Machine-learning estimates, not calculations

crystal  case  method  E$_{b}$ (isolated defects minus complex) for neutral defects [eV]
B1 magnesium oxide  Na atom occupying a Mg lattice site complexed with C in an interstitial position (Na$_{\mathrm{Mg}}$–C$_{\mathrm{i}}$)  ML-predicted HSE06  3.9